1. AuRh3Ga6U2 (P-4m2, #115): ML-r²SCAN D(E_F) 0.607 per eV per atom
2. BaCu2HfSe2S2 (C2): ML-r²SCAN+rVV10 and r²SCAN highest piezoelectric d constant for shear deformation 20.0 pC/N
3. Zr6RuNi (I4/mmm): ML-r²SCAN optical reflectivity R at 550 nm 58.8 %
4. Pr3P2Se (P-3m1, #164): ML-r²SCAN interband contribution to ε_2 at 5 eV 8.10
5. CrNaCs2O4 (P21, #4): ML-r²SCAN+U DOS effective mass m_d* of the conduction band 9.7 mₑ
6. AuIrMn (P-62m, #189): ML-r²SCAN optical reflectivity R at 633 nm 59.0 %
7. SnAm4Sb2Se (P2/m, #10): ML-r²SCAN+rVV10 interband contribution to ε_2 at 5 eV 8.6
8. BaMgVF6 (P63mc): ML-r²SCAN+U and HSE06 sum of IR intensities 2083 km/mol
9. VIrSi (F-43m): ML-r²SCAN F_vib(100 K) 44.4 meV atom⁻¹
10. CaSi2B2O8 (P1, #1): ML-r²SCAN shifted to the HSE06 gap + SOC Abbe value 85
11. ordered Nb0.75Ta0.25B (Pm, #6): ML-r²SCAN unscreened free-electron (Drude) plasma energy 4.51 eV
12. La2Ca3Si3O12 (Ia-3d, #230): ML-r²SCAN polaron binding energy for electrons 171 meV
13. Se2CdAs2 (Cmc21, #36), T/K = 300: ML-r²SCAN+rVV10 frequency ω at which the normalized cumulative κ_L reaches 50% 26.7 cm-1
14. Zn11Cu6SiAg2P2 (P-4m2, #115): ML-r²SCAN crystallographic density D_x 7.43 g cm⁻³
15. Si3GeSe2O6 (R-3c, #167): ML-r²SCAN r2SCAN band gap without spin-orbit coupling 3.39 eV
16. Ra4ThHg5 (P4/mmm): ML-r²SCAN interband contribution to ε_2 at 5 eV 4.15